Crystal	Space group	System	Functional	Remark	Result
Nb(110)/1L WSi2N4 contact	-	-	ML-r2SCAN+rVV10 with HSE06 band edges	this method failed a lab check	n-SBH 0.53 eV
amorphous W45B41Ir14	-	-	ML-r2SCAN meta-GGA	a learned potential made the glass; the modulus is about 15% above a fully relaxed glass's	Young's modulus (Y) 268 GPa
TiFe on Ge(001)	-	-	ML-r2SCAN with HSE06 band edges	this method failed a lab check	n-SBH 0.45 eV
SnMnBa4O8	P4/mmm, #123	-	ML-r2SCAN+U	-	ΔHf -2.62 eV per atom
Pt2Nb2YLaO12	P2_1/c, #14	evaluated at temperature T = 300 K	ML-r2SCAN meta-GGA	-	isotopically pure lattice thermal conductivity 3.9 W/mK
amorphous 60.4La2O3–19.8Al2O3–19.8SiO2 (mol%)	-	-	ML-r2SCAN meta-GGA	a learned potential made the glass	predicted bandgap energy with band tails included 4.10 eV
LaTb3Ti2Mn2O12	P4	Mn and Ti on each other's sites, charge: 0	ML-r2SCAN+U	-	formation energy of a pair of neighbouring anti-site defects 0.63 eV
cuprous phosphide (Cu3P)	Pm-3m, #221	-	ML-r2SCAN meta-GGA	-	bulk resistivity at room temperature 10.1 μΩ·cm
La3CoC4	C2/m	(11-1) surface	an ML model of the study of adsorption in HSE06 (starting from r2SCAN's structures)	-	HSE06 adsorption energy of O -1.94 eV
In4MnYSb4Se3	P1, #1	-	ML-r2SCAN meta-GGA	-	predicted Eg 0.00 eV
Li3Si	C2/m, #12	-	ML-r2SCAN meta-GGA	-	bulk resistivity at room temperature 31.3 μΩ·cm
SrRuC2O6	R32, #155	-	ML-r2SCAN+U	-	predicted Eg 2.15 eV
In0.1875Ga0.8125Sb/In0.25Al0.4375Ga0.3125As0.3125Sb0.6875 on In0.25Al0.75Sb(001)	-	-	ML-HSE06 with spin–orbit coupling	this method failed a lab check	Ec(In0.25Al0.4375Ga0.3125As0.3125Sb0.6875) - Ec(In0.1875Ga0.8125Sb) 0.18 eV
SiMo2W3C5N	P-3, #147	-	ML-r2SCAN meta-GGA	-	predicted Eg 0.00 eV
Ti2MnN3	I4/mmm, #139	-	ML-r2SCAN meta-GGA	-	predicted Eg 0.00 eV
La2SbAuS4	Pm, #6	-	ML-r2SCAN meta-GGA	-	compression modulus 56 GPa
Rb3TlRe4Se10	R3	temperature: 300	ML-r2SCAN+rVV10	-	isotopically pure average lattice thermal conductivity at room temperature (r2SCAN, BTE) 0.293 W/mK
F-43m ZnTe(110) on P42/mnm SnO2(110)	-	-	ML-r2SCAN+rVV10 with HSE06 band edges	-	Ev(ZnTe) - Ev(SnO2) 2.81 eV
amorphous 87SiO2–6.2Ta2O5–4.5La2O3–2.3Sc2O3 (mol%)	-	-	ML-r2SCAN meta-GGA	a learned potential made the glass	formation energy -3.00 eV per atom
CA6 (CaAl12O19)	P6_3mc, #186	-	ML-r2SCAN meta-GGA	-	static relative permittivity 14.6
amorphous 44.2Ta2O5–22.5La2O3–33.3SiO2 (mol%)	-	-	ML-r2SCAN meta-GGA	a learned potential made the glass	static dielectric constant ε0 16.2
KTmZrSe4	P21/c	at 300 K	ML-r2SCAN+rVV10	-	isotopically pure lattice thermal conductivity 1.63 W/mK
amorphous Si57B35Al8 oxide	-	-	ML-r2SCAN+rVV10	a learned potential made the glass	Young's modulus (Y) 49.5 GPa
Li3Co3Ge6O16	P21	-	ML-HSE06, on the structure from r2SCAN+U	-	high-frequency relative permittivity 3.42